Surrogate-model predictions for possibly hypothetical materials (not simulated directly).

At the ML-r2SCAN+rVV10 level, NaH(100) (Fm-3m) on SrF$_{2}$(111) (Fm-3m) (remark: this method failed a lab check) shows an ideal work of separation of 0.37 J m⁻². At the ML model of the study of a defect (r2SCAN, against HSE06's band edges) level, Mn on Fe's site in FeTe2 (Pnnm) (remark: further charges may be stable) shows an E$_{form}$ (mid-gap Fermi level, growth conditions favoring the defect) of 0.57 eV. According to ML-r2SCAN, a neutral Bi-site vacancy in Mn$_{2}$Ta$_{3}$Bi$_{5}$ (P-6m2) (bismuth chemical potential at its upper limit) has a formation energy E$_{f}$ of 1.27 eV. At the ML-r2SCAN+D3 level, amorphous Si8Se92 (remark: a learned potential made the glass) shows a formation energy per atom (ΔE$_{f}$) of -0.02 eV atom⁻¹. According to ML-r2SCAN with HSE06's shift, amorphous ZrSbSeS (atomic ratio Zr:Sb:Se:S = 28:12:46:14) (remark: a learned potential made the glass; this method failed a lab check) has an estimated band gap energy by the Tauc method of 1.69 eV. According to ML-r2SCAN, Pt$_{2}$V$_{8}$O$_{15}$ (C2/c) (remark: without LO-TO splitting) has a top zone-centre optical mode of 697 cm-1. At the ML-r2SCAN+rVV10 level, the (01-14) surface plane of Ca(SH)$_{2}$ (P-3m1) shows an IP of 5.71 eV. According to ML-r2SCAN, the (211) surface of HfWB4 (Pbam) has an E$_{vac}$ − E$_{F}$ of 4.45 eV. At the ML-r2SCAN level, the (001) surface plane of In$_{14}$ZnHf (I4/mmm) shows an E$_{surf}$ of 0.40 J m⁻². According to ML-HSE06, defect chalcopyrite ZnAl$_{2}$Se$_{4}$ has a high-frequency relative permittivity of 5.55. According to ML-r2SCAN+rVV10 with HSE06 band edges, a Sr$_{2}$Ta$_{2}$O$_{7}$(010) (Cmcm)/Cs$_{2}$SnCl$_{6}$(100) (Fm-3m) heterostructure has a valence band offset (Sr$_{2}$Ta$_{2}$O$_{7}$ relative to Cs$_{2}$SnCl$_{6}$) of 0.07 eV. According to ML-r2SCAN+rVV10 with HSE06 band edges, Pa-3 PdAs2(100) on Ibam SiSe2(010) (remark: this method failed a lab check) has an n-SBH of 0.90 eV. At the ML-r2SCAN+rVV10 level, Zn$_{3}$Co$_{3}$AsP$_{2}$F$_{3}$ (R3m) shows a rigidity modulus of 28.2 GPa. At the ML-r2SCAN level, Cs8H3Se (R-3m) shows an incompressibility of 8.0 GPa. According to ML-r2SCAN, Al$_{3}$Pb in contact with a-Al$_{2}$O$_{3}$, interfacial oxygen 7 nm⁻² (remark: a learned potential made the glass; this method failed a lab check) has an effective work function (EWF) of 3.77 eV. At the ML-r2SCAN+rVV10 level, Ca$_{2}$AgBi (P4/mmm) shows an unscreened plasma frequency of 3.72 eV.